These calculated values have been blurred a little, so none is exact.

The ΔΦBn obtained with approximate HSE06 with spin–orbit coupling for silicon contacted by amorphous Ni0.50Si0.50 (sample 4) with Ga in place of Si at site 3 of plane 2 (4 neighboring Si atoms) is about 0.25 eV.
What does approximate DFT (r2SCAN) give for the association energy (As_Ga⁰ + N_As⁰ ⇌ (As_Ga-N_As)⁰, energy cost of separating the pair) of the As_Ga–N_As complex in cubic GaAs? 1.12 eV.
Here the (-2/-3) thermodynamic transition level above the valence band edge for Ti on Si's site next to interstitial H in β-Si3N4 (P63/m) (remark: some electrons of Ti_Si–H_i(-3) may be the host's own) is given by approximate hybrid DFT (HSE06) as about 5.85 eV.
According to approximate PBE0, the (-1/-2) thermodynamic transition level above the valence band edge for C on N's site next to Ti on Si's site in beta-Si3N4 (P63/m) equals 5.23 eV.
For a substitutional Bi impurity (Ge or Si site) at the Si0.5Ge0.5-on-Si(001) interface (1.69·10¹⁴ at./cm²) (remark: the alloy is an ordered stand-in), the energy for Ge-site substitution in the Si0.5Ge0.5 interior with respect to the main interfacial site expected from approximate DFT (r2SCAN) is about 0.05 eV.
Here the association energy (Fermi energy at the conduction band edge, energy cost of separating the pair) for the In_Ge–N_Ge complex in diamond-cubic Ge is given by approximate hybrid DFT (HSE06) as 0.5 eV.
For the Si_Al–Ti_Al complex in corundum (Al2O3), the association energy (neutral pair from neutral constituents, energy cost of separating the pair) expected from approximate hybrid DFT (HSE06) is 2.10 eV.
